Machine-learning estimates for real and hypothetical materials (not first-principles results):

ML-r²SCAN predicts that TlPt3O6 [Cmmm] has a resistivity–mean free path product along the best axis of 21.5 ×10⁻¹⁶ Ω m².

ML-r²SCAN gives ScAuSrSe3 [P21/m] a stiffness matrix element C13 of 35 GPa.